Estimated by a model fitted to DFT

* R-3c NaNO3(10-11) on Pnma Sr2Sn(100): estimated r2SCAN+rVV10 W_sep 0.86 J/m2
* Hf(10-11) [P63/mmc] with a CoSn(20-21) [P6/mmm] overlayer: estimated r2SCAN+rVV10 W_sep 3.49 J/m2
* P63/mmc La(0001) on Im-3m Fe(110): estimated r2SCAN+rVV10 W_sep 3.07 J/m2
* GaAs(100) [F-43m] with a Na2S5(110) [Pnma] overlayer: estimated r2SCAN+rVV10 W_sep 0.66 J/m2
* Ca4As2O(101) [I4/mmm] with a LuMg(111) [Pm-3m] overlayer: estimated r2SCAN+rVV10 (remark: this method failed a lab check: work of separation) W_sep 1.47 J/m2
* P63/mmc Ru(10-10) on P63/mmc Os(10-11): estimated r2SCAN+rVV10 W_sep 6.23 J/m2
* Au(111) on TiAl-ended Ti3AlC(001) (antiperovskite structure): estimated r2SCAN+rVV10 (remark: this method has passed no lab check, and failed one on pairs that react) W_sep 3.02 J/m2
* I-42d CuAlSe2(110) on F-43m CdTe(100): estimated r2SCAN+rVV10 W_sep 0.29 J/m2
* K2SnCl6(100) [Fm-3m] with a HfSiS(001) [P4/nmm] overlayer: estimated r2SCAN+rVV10 (remark: this method failed a lab check: work of separation) W_sep 0.21 J/m2
* Ba2ZrO4(001) [I4/mmm] with a TiSe(10-10) [P63/mmc] overlayer: estimated r2SCAN+rVV10 (remark: this method failed a lab check: work of separation) W_sep 0.33 J/m2
* W(111) [Im-3m] with a Pd3Te2(021) [Cmcm] overlayer: estimated r2SCAN+rVV10 W_sep 3.83 J/m2
* Ag2SO4(001) [Fddd] with a TaO2(100) [P42/mnm] overlayer: estimated r2SCAN+rVV10 (remark: this method failed a lab check: work of separation) W_sep 1.53 J/m2
* LiZn(100) [Fd-3m] with an YSi2(001) [I41/amd] overlayer: estimated r2SCAN+rVV10 W_sep 1.93 J/m2
* P63/mmc Hf(0001) on Pm-3m KMgH3(110): estimated r2SCAN+rVV10 (remark: this method failed a lab check: work of separation) W_sep 1.98 J/m2
* Pt(001) on top of ZrC(110): estimated r2SCAN+rVV10 (remark: this method has passed no lab check, and failed one on pairs that react) W_sep 4.92 J/m2
* Lu(10-10) [P63/mmc] with a Co2AlSi2(0001) [P-3m1] overlayer: estimated r2SCAN+rVV10 W_sep 3.69 J/m2
* K3Sb(0001) [P63/mmc] with an Ir2P(111) [Fm-3m] overlayer: estimated r2SCAN+rVV10 (remark: this method failed a lab check: work of separation) W_sep 1.08 J/m2
* LaPd3(110) [Pm-3m] with a Pd3Sn(100) [Pm-3m] overlayer: estimated r2SCAN+rVV10 W_sep 3.14 J/m2
* K2PtCl6(111) [Fm-3m] with a TiSe2(0001) [P-3m1] overlayer: estimated r2SCAN+rVV10 (remark: this method failed a lab check: work of separation) W_sep 0.26 J/m2
* RbAgO(110) [I4/mmm] with a BaMoO4(101) [I41/a] overlayer: estimated r2SCAN+rVV10 W_sep 0.75 J/m2
* Al6Ge5(10-11) [R-3c] with a ThN(111) [Fm-3m] overlayer: estimated r2SCAN+rVV10 (remark: this method failed a lab check: work of separation) W_sep 2.9 J/m2
* ScPd3(110) [Pm-3m] with a TiW(110) [Fd-3m] [bcc (110)] overlayer: estimated r2SCAN+rVV10 W_sep 4.33 J/m2
* Co2MnSn(111) [Fm-3m] with a TiSi2(010) [Fddd] overlayer: estimated r2SCAN+rVV10 W_sep 4.2 J/m2
* R-3 Y6WO12(11-20) on I4/mmm Ba2ZrO4(001): estimated r2SCAN+rVV10 W_sep 1.14 J/m2